# Predictions of a model fitted to DFT (not simulated directly)

Q: What does ML-r2SCAN give for trigonal Ca3Pd2Pt7 (P3m1)?
A: The R(633 nm) is 63.4 %.

Q: What does ML-r2SCAN give for hexagonal La2Co5Al (P-6m2)?
A: The R(633 nm) is 58.2 %.

Q: What does ML-r2SCAN give for NiMg6Ga2 (P3m1)?
A: The R(633 nm) is 68.9 %.

Q: What does ML-r2SCAN give for orthorhombic BaPtGe2 (Cmcm)?
A: The R(633 nm) is 46.5 %.

Q: What does ML-r2SCAN give for trigonal Ti5Sn (P-3m1)?
A: The R(633 nm) is 54.7 %.

Task: estimate the ML-r2SCAN result for tetragonal Y6Nb3Al4Zn2Cu3 (P-4m2).
Answer: R(633 nm) 56.0 %

Task: estimate the ML-r2SCAN result for orthorhombic UAu2 (Imma).
Answer: R(633 nm) 56.4 %

Task: estimate the ML-r²SCAN+rVV10 result for hexagonal Sc6FeO2 (P-62m).
Answer: R(633 nm) 48.7 %

Q: What does ML-r²SCAN+rVV10 give for monoclinic BaSr2Sn3Bi3 (P2_1/m)?
A: The R(633 nm) is 46.9 %.

Q: What does ML-r2SCAN give for triclinic V3AgIr5Pd2Pt (P1)?
A: The R(633 nm) is 66.9 %.

Q: What does ML-r2SCAN give for tetragonal Ca2Co2Ge9Bi3Ir6 (I-42m)?
A: The R(633 nm) is 47.4 %.

Q: What does ML-r2SCAN give for orthorhombic La3InCu3 (Cmcm)?
A: The R(633 nm) is 62.3 %.